Machine-learning estimates, not calculations

| Crystal | Theory | Remark | Work of separation [J/m²] |
|---|---|---|---|
| cubic TiW(110) [bcc (110)]/monoclinic HfSe₃(001) interface | ML-r2SCAN+rVV10 | this method failed a lab check: work of separation | 3.19 |
| B2 PrMg(110)/cubic La₂Hf₂O₇(110) interface | ML-r2SCAN+rVV10 | this method failed a lab check: work of separation | 0.89 |
| hexagonal ZrB₂(0001)/orthorhombic YGe(001) interface | ML-r2SCAN+rVV10 | - | 3.04 |
| R-3m As(0001) on P6/mmm TaB2(0001) | ML-r2SCAN+rVV10 | - | 2.21 |
| P4/mmm CoPt(001) on Pnnm CrB4(001) | ML-r2SCAN+rVV10 | - | 4.64 |
| fcc Pb(100)/orthorhombic SrSn(001) interface | ML-r2SCAN+rVV10 | - | 1.02 |
| tetragonal ZrH₂(101)/cubic ZrIr₃(100) interface | ML-r2SCAN+rVV10 | - | 4.03 |
| R-3m RbLuSe2(0001) on Cmc21 Cs2Se3(110) | ML-r2SCAN+rVV10 | - | 0.42 |
| Pm-3m LaZn(110) on I41/amd Sn(100) | ML-r2SCAN+rVV10 | - | 1.84 |
| L10 NbIr(110)/tetragonal CuInS₂(110) interface | ML-r2SCAN+rVV10 | this method failed a lab check: work of separation | 2.39 |
| hexagonal BaAg₅(10-10)/rhombohedral LiPb(10-11) interface | ML-r2SCAN+rVV10 | - | 1.43 |
| wurtz-stannite AgCd₂GaS₄(010)/tetragonal SnO₂(110) interface | ML-r2SCAN+rVV10 | - | 1.14 |